compound & method & remark & formation energy [eV/atom] \\
\hline
amorphous As21Se39Zr40 & ML-r2SCAN+rVV10 & a learned potential made the glass & -1.11 \\
amorphous La66Ti22Zr9Si3 oxide & ML-r2SCAN+rVV10 & a learned potential made the glass & -3.66 \\